formula  symmetry  case  functional  remark  result
K2PtCl4 (111) on top of NaI (110)  -  -  ML-r2SCAN+rVV10  this method failed a lab check  work of separation 0.3 J m-2
(221) Ti6GaSn surface  Pm-3  -  ML-r2SCAN  -  surface energy 1.9 J m-2
PrAu9Zn3  C2/m  (201) surface  ML-PBEsol  -  electron work function 4.6 eV
Rb3Tl9Ni4F28  C2/m  -  ML-r2SCAN+U and HSE06  -  optical permittivity ε_opt 2.9
SiTeS  Pnnn  Te vacancy  ML-r2SCAN+rVV10 with HSE06 band edges  further charges may be stable  acceptor level (-1/0) above E_v 2.0 eV
ML TiS3/Cd (0001)  -  -  ML-r2SCAN+rVV10 with HSE06 band edges  this method failed a lab check  Schottky barrier Φ_n 0.2 eV
Zr7SnO16  P-1  -  ML-GW (G0W0 from r2SCAN)  -  predicted band gap 5.5 eV
TbMg (110) on top of Ta3I7 (001)  -  -  ML-r2SCAN+rVV10  this method failed a lab check  work of separation 0.9 J m-2